crystal  space group  case  method  remark  transition level above valence band (+1/0) [eV]
Mg2Si2AsP3  C2  O on P's site  ML-r2SCAN with HSE06 band edges  further charges may be stable  1.1
LiGaTi2O6  R3  interstitial H  ML-DD-RSH-CAM  further charges may be stable  4.7
Ba5Sb4  Cmce, no. 64  Y substitutional on Sb (Y_Sb)  ML-DFT-HSE06  further charges may be stable  0.3
BaO7Si2Zn2  Cmcm, no. 63  C substitutional on O (C_O)  ML-r2SCAN with HSE06 band edges  further charges may be stable  2.1
GaAlS3  Pnma  F on S's site  ML-DFT-HSE06  further charges may be stable  2.5
Ac2ClH2P  P-3m1, no. 164  native Cl interstitial (Cl_i)  ML-DD-RSH-CAM  further charges may be stable  1.2
BaO4Rb2Zn2  C2/m, no. 12  antisite Rb on the Zn sublattice (Rb_Zn)  ML-DFT-HSE06  further charges may be stable  0.6
MgBa7Se8  F-43m  Bi on Mg's site  ML-DFT-HSE06  further charges may be stable  2.0
CaCu2S2  P-3m1, no. 164  H interstitial (H_i)  ML-r2SCAN with HSE06 band edges  further charges may be stable  0.9
Ag2B5Li3S15Zn5  P31c, no. 159  native B interstitial (B_i)  ML-r2SCAN+rVV10 with HSE06 band edges  further charges may be stable  1.4
O9Te2V2  P21/c, no. 14  Ru substitutional on vanadium (Ru_V)  ML-DD-RSH-CAM  further charges may be stable  1.1
B4Ba3Be6La2O18  P1, no. 1  O vacancy (V_O)  ML-r2SCAN with HSE06 band edges  further charges may be stable  4.0
As6Ti3TeO18  P1  N on O's site  ML-DFT-HSE06  further charges may be stable  0.7
magnesium tantalate (MgTa2O6)  P42/mnm, no. 136  vanadium substitutional on Mg  ML-r2SCAN with HSE06 band edges  further charges may be stable  3.5
CaSiO3  P-1  Li on Ca's site  ML-DFT-HSE06  further charges may be stable  0.4
ordered In0.5Al0.5P  R3m, no. 160  P vacancy (V_P)  ML-r2SCAN with HSE06 band edges  further charges may be stable  1.1